# A fitted model's guesses for possibly hypothetical materials

bilayer LaSiI
functional: ML-r2SCAN+rVV10
remark: this method failed a lab check
work of separation: 0.230 J/m²

2L-FeHf2
functional: ML-r2SCAN+rVV10
remark: this method failed a lab check
work of separation: 0.397 J/m²

bilayer PdGa2N2S2
functional: ML-r2SCAN+rVV10
remark: this method failed a lab check
work of separation: 0.336 J/m²

2L-CdAlCl4
functional: ML-r2SCAN+rVV10
remark: this method failed a lab check
work of separation: 0.165 J/m²

bilayer LaI2
functional: ML-r2SCAN+rVV10
remark: this method failed a lab check
work of separation: 0.211 J/m²

2L-Ni2SbSe2
functional: ML-r2SCAN+rVV10
remark: this method failed a lab check
work of separation: 0.492 J/m²

2L-NaB(OH)4
functional: ML-r2SCAN+rVV10
remark: this method failed a lab check
work of separation: 0.563 J/m²

2L-Zr3Ti2
functional: ML-r2SCAN+rVV10
remark: this method failed a lab check
work of separation: 0.369 J/m²

2L-Na2Pt(OH)6
functional: ML-r2SCAN+rVV10
remark: this method failed a lab check
work of separation: 0.620 J/m²

2L-P2Ge3
functional: ML-r2SCAN+rVV10
remark: this method failed a lab check
work of separation: 0.360 J/m²

2L-Sb2Se2Te
functional: ML-r2SCAN+rVV10
remark: this method failed a lab check
work of separation: 0.310 J/m²

2L-Nb3Te2
functional: ML-r2SCAN+rVV10
remark: this method failed a lab check
work of separation: 0.446 J/m²

2L-LuBiTe3
functional: ML-r2SCAN+rVV10
remark: this method failed a lab check
work of separation: 0.283 J/m²

bilayer GeAsTe
functional: ML-r2SCAN+rVV10
remark: this method failed a lab check
work of separation: 0.292 J/m²

2L-Ti2SbPt2
functional: ML-r2SCAN+rVV10
remark: this method failed a lab check
work of separation: 0.423 J/m²

2L-SnBr
functional: ML-r2SCAN+rVV10
remark: this method failed a lab check
work of separation: 0.267 J/m²